These calculated values have been blurred a little, so none is exact

Within approximate HSE06, boron substituting for silicon paired with a Cr_i interstitial in silicon is found to have a neutral complex dissociation energy of 1.15 eV.

Within approximate HSE06, the Ge_Al-V_O pair in α-Al2O3 (remark: Ge_Al–v_O can rearrange into a lower defect) is found to have a fixed-charge binding energy (q = +3) of -1.31 eV.

B occupying one Al site next to an interstitial N atom in wurtzite AlN was studied in approximate HSE06, where its binding energy for B_Al(+1) + N_i(+2) → B_Al–N_i(+3) equals 2.18 eV.

Within approximate HSE06, C on Si's site next to a vacancy of Si in α-quartz SiO2 (remark: C_Si–v_Si(-3) may not be converged; C_Si–v_Si can rearrange into a lower defect; v_Si(-3) may not be converged) is found to have a binding energy for C_Si(0) + v_Si(-3) → C_Si–v_Si(-3) of 0.7 eV.

Ta atom at an interstitial site in charge state +1 in 3C-SiC was studied in approximate HSE06 (remark: r2SCAN's barrier changed by -0.30 eV from the smaller supercell to the larger, so it may not be converged in the cell's size; In r2SCAN, at the lowest form, the triplet lies only +0.33 eV from the closed shell before it relaxes, and it has a path only in the smaller cell), where its migration barrier (in all three dimensions) equals 1.02 eV.

One In atom in place of a host Ga atom directly beside one N atom in place of a host O atom in beta-Ga2O3 [C2/m] was studied in approximate HSE06 (remark: In_Ga–N_O(+4) can rearrange into a lower defect; In_Ga–N_O(+4) has rearranged away from the named sites; In_Ga–N_O(+4) may not be converged; the host may rearrange around In_Ga–N_O(+4)), where its charge transition level (+4/+1) below the conduction band minimum equals 3.49 eV.

F on O's site next to a vacancy of Hf in zircon-type HfSiO4 was studied in approximate HSE06, where its binding energy (positive if they attract) (between neutral defects) equals 5.73 eV.

Within approximate HSE06, P substituting for Si with P substituting for Si as its nearest neighbour in Si2N2O [Cmc21] is found to have a charge-conserving binding energy for P_Si(-1) + P_Si(-1) → P_Si–P_Si(-2) of 0.57 eV.